ML estimates for known or invented materials.

## amorphous Nb2Be2O7 on 4H-SiC
ML-r²SCAN with hybrid band edges results
remark: a learned potential made the glass; this method failed a lab check
ΔEc (Nb2Be2O7 minus 4H-SiC): 0.0 eV